Surrogate-model predictions

Formula; Theory; Remark; Work of separation W_sep [J/m^2]
HoHg(111)/Ru(0001); ML-predicted r2SCAN+rVV10; -; 3.39
PdCu3(100)/WO3(001); ML-predicted r2SCAN+rVV10; this method failed a lab check: work of separation; 1.09
hexagonal Co(10-10)/RuSi(100); ML-predicted r2SCAN+rVV10; this method failed a lab check: work of separation; 3.58
P4/mmm TaRu(101) on Pbcn V2C(010); ML-predicted r2SCAN+rVV10; -; 4.68
MgRh2O4(110)/GaSb(110); ML-predicted r2SCAN+rVV10; -; 1.87
TaN(10-10) [P-6m2]/ZnTe(100); ML-predicted r2SCAN+rVV10; this method failed a lab check: work of separation; 0.48
VB(010)/Ge(100); ML-predicted r2SCAN+rVV10; this method failed a lab check: work of separation; 3.26
YGe3(010)/SrMoO4(001); ML-predicted r2SCAN+rVV10; this method failed a lab check: work of separation; 1.46
NiB(110)/CaMg2Sb2(0001); ML-predicted r2SCAN+rVV10; this method failed a lab check: work of separation; 2.1
interface between Cu(111) and B-terminated Ta2B(001); ML-predicted r2SCAN+rVV10; this method has passed no lab check, and failed one on pairs that react; 3.68
ErSb(100)/PtCoO2(11-20); ML-predicted r2SCAN+rVV10; -; 2.39
Cu3Au(100)/MnPd(001); ML-predicted r2SCAN+rVV10; -; 3.16
Nb2GaC(0001)/YRh2(100); ML-predicted r2SCAN+rVV10; -; 4.34
SrNbO3(101)/RuO2(100); ML-predicted r2SCAN+rVV10; -; 3.25
YZn(110)/W5Si3(110); ML-predicted r2SCAN+rVV10; -; 3.37
Ni2In3(0001)/BaMg2As2(0001); ML-predicted r2SCAN+rVV10; this method failed a lab check: work of separation; 1.72
AgScO2(0001)/HfS2(0001); ML-predicted r2SCAN+rVV10; -; 0.97
Na(110) on Ti-ended CaTiO3(010) (orthorhombic perovskite structure); ML-predicted r2SCAN+rVV10; this method failed a lab check: a work of adhesion's change between two substrates; 1.16
Ce(111) on BaO-ended BaTiO3(001) (cubic perovskite structure); ML-predicted r2SCAN+rVV10; this method failed a lab check: a work of adhesion's change between two substrates; 1.1
Sc3InN(110)/Au(100); ML-predicted r2SCAN+rVV10; -; 3.05
ScB12(110)/Au(110); ML-predicted r2SCAN+rVV10; -; 3.25
Fm-3m NaI(100) on R-3m Bi2Te3(0001); ML-predicted r2SCAN+rVV10; -; 0.19
SrBi2O4(100)/Bi2O2Te(103); ML-predicted r2SCAN+rVV10; -; 0.37
P63/mmc Ti3Al(10-10) on R-3m RbLaS2(10-14); ML-predicted r2SCAN+rVV10; this method failed a lab check: work of separation; 1.65